Estimates, from a fitted model

compound | ML-estimated low-frequency dielectric constant
MgTa$_2$Cu$_3$O$_9$ [#164], 16.8
Ba1.92Sr0.08YbTaCe0.018O6.036, 30.9
NaPbO$_2$, 17.1
Lu2FeSbO7, 19.3
YbBiO$_3$, 30.2
AgI13In3Li3, 7.0
Ba$_{1.84}$Sr$_{0.16}$HoNbCe$_{0.018}$O$_{6.036}$ [#225], 40.6
Zn$_2$Ge$_2$Te$_3$As$_6$, 18.2
Sr$_5$Ta$_{3.2}$Nb$_{0.8}$O$_{15}$, 33.5
Sr$_2$PrVO$_6$, 18.4
Tm2MnGe2Se4S3, 13.3
Cs$_3$Cd$_3$AgICl$_9$, 7.9
Sr$_2$P$_6$Cd, 14.9
LiTaZnS$_4$, 16.1
CuSn0.8Ti0.2O3, 21.3
FeIn$_{0.75}$Ga$_{0.25}$F$_6$, 7.3
Ca$_3$Pr$_2$B$_4$O$_{12}$, 12.2
BSbO4, 7.4
LaCoS$_3$, 22.6
Gd0.9Nd0.1CrO3, 22.0
CaH$_6$C$_4$Mo$_4$O$_2$, 11.7
Fe1 Mo1 O6 Te2, 13.1
PbZr$_{0.59}$Ti$_{0.41}$O$_3$, 246
Co0.9Ni0.1Br, 7.9